# Surrogate-model predictions for materials that may not exist

We ran ML-r²SCAN+rVV10 on P63/mmc NiAs(10-10) on C2/c LiTa3O8(010) (remark: this method failed a lab check) and found that its W_sep is 0.41 J m-2.
We ran ML-r2SCAN on Sc18Ta3GeMo6Au12 [R-3m] and found that its B0 is 125 GPa.
We ran ML-r2SCAN on MgBe7Sn8As16 [I-4] and found that its optical dielectric constant is 11.4.
We ran ML-HSE06 on amorphous As55La27Sc18 oxynitride with 34% N (remark: a learned potential made the glass) and found that its predicted Eg including tail states is 3.65 eV.
When the Fe2Ga2SiB6 (101) surface [Cmmm] is calculated with ML-PBEsol, the electron work function is 4.64 eV.
When Rh6In2Sn3B2 [P-62m] is calculated with ML-r2SCAN, the ΔEf is -0.47 eV per atom.
We ran ML-HSE06 on Se vacancy in AgCdSbSe4 [Amm2] (remark: further charges may be stable) and found that its transition level ε(+1/0) measured from the VBM is 0.24 eV.
When LiAgI2 [C2/c] is calculated with ML-r2SCAN, the optical dielectric constant is 4.54.
When amorphous Y0.97Zr0.03O1.52 is calculated with ML-r2SCAN (remark: a learned potential made the glass), the dielectric constant κ (static) is 18.3.
We ran ML-r²SCAN with HSE06's shift on amorphous Cu53Al33Y14 oxide (remark: a learned potential made the glass; this method failed a lab check) and found that its predicted Tauc bandgap Eg is 3.83 eV.
When Ti3AlC2 on 3C-SiC(001) is calculated with ML-r2SCAN, the areal energy density of the interface is -0.11 J m-2.
When amorphous Si62N38 oxynitride with 16% N is calculated with ML-r²SCAN with HSE06's shift (remark: a learned potential made the glass; this method failed a lab check), the predicted Tauc bandgap Eg is 4.66 eV.